README: all listed values are machine-learned estimates of what the stated method would give and should not be cited as calculations or measurements. Some random noise has been added.

Going by surrogate r²SCAN, the dopant segregation energy (positive if the dopant prefers the semiconductor interior to every interface site) for substitutional Sn on the Ge site at an interface site in the Mo/Ge (111) stack (remark: an idealized interface) should be about -0.4 eV.
Estimated segregation energy (final minus initial energy as the dopant leaves the semiconductor interior for the best interface site) for a substitutional Sb atom at the interface of Li on Si (111) (remark: an idealized interface) (surrogate r²SCAN): about -1.7 eV.
We consider the V5Si3/Ge (001) interface with the Te_Ge substitutional defect (remark: an idealized interface), for which the surrogate r²SCAN segregation energy (dopant energy at the best interface site minus that inside the semiconductor) is about -2.8 eV.
Based on surrogate r²SCAN, the interfacial dopant segregation energy for a single N interstitial in the interfacial region of Pt3Sn/Si (001) (remark: an idealized interface) is estimated at -2.36 eV.
The entry for the C interstitial at the interface that Ge (111) forms with Li (bcc) (remark: an idealized interface) records the surrogate r²SCAN solute segregation energy (energy with the dopant at its preferred interface site less that with it in the semiconductor) as about -2.2 eV.
Within the surrogate r²SCAN approximation, the best-site segregation energy for a single N interstitial at the Ge (001) face beneath a layer of Y5Si3 (Mn5Si3 type) (remark: an idealized interface) takes the value about -4.14 eV.
What does surrogate r²SCAN give for the segregation energy (negative when the best interface site is more stable than a site inside the semiconductor) of an interface between In (body-centred tetragonal) and Ge (111) containing one C atom in an interstitial position (remark: an idealized interface)? -1.2 eV.
Property: bulk-to-interface segregation energy; system: S on the Ge sublattice at the interface between ScPd and Ge (001) (remark: an idealized interface); surrogate r²SCAN value: about -3.41 eV.
Going by surrogate r²SCAN, the segregation energy (final minus initial energy as the dopant leaves the semiconductor interior for the best interface site) for Se on a host lattice site at the junction of IrGe (MnP type) and Si (111) (remark: an idealized interface) should be about -0.98 eV.
For a single B interstitial at the interface of Ir (fcc) on Si (001) (remark: an idealized interface), the bulk-to-interface segregation energy expected from surrogate r²SCAN is -3.91 eV.
With the surrogate r²SCAN functional, the interface segregation energy (referenced to the dopant inside the semiconductor, negative if the best interface site attracts it) for interstitial Fe placed at the NiGe-on-SiGe (001) interface (remark: an idealized interface) works out to -1.9 eV.
If you need the segregation energy (dopant energy at the best interface site minus that inside the semiconductor) for the Ta5Si3/Ge (001) heterointerface hosting interstitial Al (remark: an idealized interface), surrogate r²SCAN gives -2.5 eV.
Going by surrogate r²SCAN, the segregation energy per dopant atom for an extra vanadium atom between lattice sites placed at the Y (hcp)-on-Si (001) interface (remark: an idealized interface) should be about -1.2 eV.
The surrogate r²SCAN functional places the dopant segregation energy (positive if the dopant prefers the semiconductor interior to every interface site) for an interstitial Zn atom at the interface of ErAs on SiGe (001) (remark: an idealized interface) at -3.27 eV.
